Estimates, from a fitted model

For each compound: ML-estimated Debye temperature [kelvin]; ML-estimated volume per atom [Å³]; ML-estimated bulk modulus [GPa]; ML-estimated heat of formation [eV atom⁻¹]
Fe₃Sm₂Sn₉ 249, 22, 80, -0.31
PdTi₃ 348, 16.2, 137, -0.39
Au₅Ru 170, 16.4, 175, 0.17
Li₄O₁₂Zr₅ 571, 11.5, 126, -3.36
Y₀.₅₆Nd₀.₄₄ 188, 33, 36.6, -0.06
CdLaNi 211, 22, 62, -0.33
Ba2Ge3Pt 220, 27, 54, -0.74
CCdCo₃ 415, 11.3, 183, 0.08
EuCo1.82Ni0.1As2 255, 17.4, 50, -0.71
CdCe₂Nb₂ 196, 24, 74, -0.10
HgMoO₆Sr₂ (I4/m) 300, 14.0, 118, -2.32
Nb₂AsB₀.₇C₀.₃ (P6₃/mmc) 495, 14.3, 208, -0.76
Au₀.₁Pd₀.₉Te₂ 207, 24, 63, -0.29
CeNiP 322, 18.4, 101, -1.26
S₂SiTa 335, 17.4, 99, -0.93
Sm₀.₇₅Gd₂.₂₅Pd₆Sb₅ 206, 21, 97, -0.92
Ir₄Sb₁₂Sr 248, 24, 106, -0.42
CeMgOV 309, 17.6, 88, -1.42
TlH3 159, 14.6, 19.0, 0.32
Sm₀.₈Tb₀.₂ 161, 33, 37.8, -0.05
Ba₀.₀₅Sr₀.₉₅PPt₃ 197, 18.2, 133, -0.87
As₃Pd₅Sr 238, 17.6, 110, -0.65
Mg₂Pt₉Y 271, 15.9, 191, -0.66
B₆Sn₆Y 405, 16.3, 107, -0.12
DyFe₄P₂ 380, 13.4, 124, -0.71
Fe₂.₆₄Sn₀.₉Ge₀.₁Te₂ 205, 20, 42.5, -0.15
As₂F₂SeSr₂Ti₂ 273, 19.9, 65, -2.27
LaPNi3 (P4/nmm) 314, 15.2, 123, -0.78
AuSTi₂ 308, 16.0, 145, -0.92
Eu₅Ti₃Tl 168, 31, 29.4, -0.17
LaNi₂P₀.₈Si₁.₂ 404, 16.0, 121, -0.88
Nb0.97Ir0.03 (Im-3m) 275, 17.9, 181, -0.06